Machine-learning estimates, not calculations

[ML-estimated r²SCAN+rVV10] Cu2CdSnS4 (001)/Na2S (111) stack: work of separation W_sep = 0.6 J m-2
[ML-estimated r²SCAN+rVV10] P63/mmc Na3As(10-10) on P63/mmc BN(0001): work of separation W_sep = 0.2 J m-2